Estimates for ideal, clean interfaces

Task: estimate the ML-r2SCAN+rVV10 result for monoclinic TaAs₂(20-1) on a tetragonal NbRu(101) substrate.
Answer: work of separation per unit area 3.34 J/m²

Task: estimate the ML-r2SCAN+rVV10 result for cubic CoAl(110) on a hexagonal V₂AlC(0001) substrate.
Answer: work of separation per unit area 4.99 J/m²

Q: What does ML-r2SCAN+rVV10 give for cubic Cs₂SnCl₆(111) on a wurtzite-stannite Cu₂CdSiS₄(010) substrate?
A: The work of separation per unit area is 0.26 J/m².

Task: estimate the ML-r2SCAN+rVV10 result for cubic Nb₃Pt(110) on a Nowotny–Juza LiZnP(110) substrate (remark: this method failed a lab check: work of separation).
Answer: work of separation per unit area 2.6 J/m²

Q: What does ML-r2SCAN+rVV10 give for cubic LaRh₂(100) on a cubic LaNi₂(100) substrate?
A: The work of separation per unit area is 3.69 J/m².

Q: What does ML-r2SCAN+rVV10 give for P212121 BaSiO3(001) on R3m InSe(0001)?
A: The work of separation per unit area is 0.27 J/m².

Task: estimate the ML-r2SCAN+rVV10 result for the Re(0001)/cubic perovskite-type KMgF₃(110) interface (remark: this method failed a lab check: a work of adhesion's change between two substrates).
Answer: interface separation energy 0.58 J/m²

Task: estimate the ML-r2SCAN+rVV10 result for tetragonal Mn₂Au(001) on an orthorhombic inverse perovskite Sr₃SiO(010) substrate (remark: this method failed a lab check: work of separation).
Answer: work of separation per unit area 1.21 J/m²